Rough figures, taken from calculations and perturbed at random

[approximate HSE06] α-Al2O3, zinc at an aluminum site beside lanthanum replacing an aluminum atom: binding energy, neutral complex from neutral partners = 0.97 eV
[approximate HSE06] 4H-SiC (P63mc), F substituting for C paired with N in place of one C atom: energy gain upon F_C(-1) + N_C(+1) + e⁻ → F_C–N_C(-1) = 1.35 eV